Neither calculated nor measured, every value below is a machine-learned model's estimate of what the named method would find. Some random noise has been added.

Applied to the Pt(001)/WO3(001) (monoclinic tungsten trioxide structure) junction incorporating 0.23 ML of N (remark: this method failed a lab check: a work of adhesion's change between two substrates), estimated r2SCAN+rVV10 gives the relaxed work of adhesion as 0.6 J/m².
For CuAu(101) on rutile-type ZnF2(110) with Cr at a dose of 1.1e15 cm^-2 trapped beneath the film (remark: not checked against measurements), the estimated r2SCAN interfacial work of separation (both surfaces relaxed, impurity retained by the one that binds it more strongly) is about 1.4 J/m2.
Note that the estimated r2SCAN relaxed work of separation for the interface between Ca(001) and B-ended ZrB2(0001) (aluminium diboride structure) containing 4.8e14 S atoms per square centimetre (remark: not checked against measurements) is 2.8 J/m2.
In this work, the relaxed separation work for SiC(10-10) (4H structure) covered first with 4.8e14 atoms/cm² of P and then with CuAu(101) (remark: this method failed its lab check) at the estimated r2SCAN+rVV10 level is 1.54 J/m².
For the interface between Rh(111) and CaCO3(10-14) (calcite structure) containing S impurities at 1.4e15 cm⁻² (remark: not checked against measurements), estimated r2SCAN gives the relaxed separation energy per unit area as 0.0 J/m2.
If you need the relaxed work of separation (cost per unit area of detaching the film, with the impurity on the more favourable face) for the Co(0001)/fluorite-type CeO2(111) junction incorporating F at an areal density of 11.8 nm^-2 (remark: not checked against measurements), estimated r2SCAN gives 0.74 J/m².
The estimated r2SCAN number for the work of separation (relaxed separated slabs minus the joined interface, per unit area, with the impurity on its preferred side) of the Al(001)/HfC(110) (rock salt structure) stack with a sheet density of 5.5e14 H atoms per cm² between the layers (remark: not checked against measurements) is 2.3 J/m².
The value we adopt for the estimated r2SCAN+rVV10 relaxed film-substrate work of separation of a layer of Zn(0001) on a substrate of Ga2O3(100) (β-gallia structure) with 1.2e15 atoms/cm² of N sandwiched between them (remark: this method failed a lab check: a work of adhesion's change between two substrates) is 0.4 J/m2.
With the estimated r2SCAN+rVV10 functional, the relaxed interfacial work of separation for Sr(001) on BaO-ended cubic perovskite-type BaZrO3(001) with an amount of N equivalent to 1 ML where the two meet (remark: this method failed a lab check: a work of adhesion's change between two substrates) works out to 0.48 J/m2.
The estimated r2SCAN functional places the relaxed work of adhesion for NiSi(111) (MnP structure) covered first with 2.6 H atoms per square nanometre and then with Pb(001) (remark: not checked against measurements) at 0.92 J/m².
Estimated r2SCAN predicts the work of separation after relaxation for ruthenium diboride-type RuB2(110) coated with Bi(0001), with an amount of P equivalent to 1.43 ML at the boundary (remark: not checked against measurements) to be 0.2 J/m2.
The entry for an interface holding a sheet density of 9.6e14 O atoms per cm² between In(101) and Al-ended LiAlO2(101) (γ-LiAlO2 structure) (remark: this method failed a lab check: a work of adhesion's change between two substrates) records the estimated r2SCAN+rVV10 relaxed work of separation (cost per unit area of detaching the film, with the impurity on the more favourable face) as 2.32 J/m².
Within the estimated r2SCAN approximation, the relaxed separation work for the Re(0001)/rutile-type TiO2(101) boundary decorated with an amount of C equivalent to 0.20 ML (remark: not checked against measurements) takes the value 1.65 J/m2.
The estimated r2SCAN+rVV10 result for the relaxed interfacial work of separation of the Bi(0001)-on-calcium hexaboride-type LaB6(111) interface carrying 6.7e14 O atoms per square centimetre (remark: this method has passed no lab check, and failed one on pairs that react) is about 0.3 J/m².
For a system consisting of Pd(111) bonded to rock salt-type TiN(110) with 6.8e14 O atoms per square centimetre in between (remark: this method has passed no lab check, and failed one on pairs that react), the estimated r2SCAN+rVV10 work of separation is 1.1 J/m².
Next is Fe(110) deposited over Mg at 13.1 atoms per nm² on O-ended PdCoO2(0001) (delafossite structure) (remark: not checked against measurements), where estimated r2SCAN puts the relaxed interfacial work of separation at about 3.6 J/m2.
Result for CuZn(110) deposited over 12.6 Cl atoms per square nanometre on CuAl2-type Ni2B(101) (remark: not checked against measurements), estimated r2SCAN level, relaxed film-substrate work of separation: 1.43 J/m².
For the relaxed work of separation (cost per unit area of detaching the film, with the impurity on the more favourable face) for a layer of Cu(111) on a substrate of In2O3(01-12) (corundum structure) with 3/4 ML of F sandwiched between them (remark: this method failed a lab check: a work of adhesion's change between two substrates), the estimated r2SCAN+rVV10 value is 1.08 J/m2.
